Machine-learning estimates, not calculations

According to ML-estimated r2SCAN+rVV10, P6/mmm HfB2(11-20) on P4/nmm PrSF(001) (remark: this method failed a lab check: work of separation) has a work of separation of 1.5 J/m².
According to ML-estimated r2SCAN+rVV10, the ThS2(011)/Ge(110) interface has a work of separation of 1.1 J/m².